Estimates for ideal, clean interfaces

| formula | theory | remark | work of separation W$_{sep}$ [J m⁻²] |
|---|---|---|---|
| Ni3Sn4(001) grown on LiCoO2(10-14) | ML-predicted r²SCAN+rVV10 | this method failed a lab check: work of separation | 1.41 |
| Im$\bar{3}$m Ra(100)/Fm$\bar{3}$m YSe(100) interface | ML-predicted r²SCAN+rVV10 | - | 0.54 |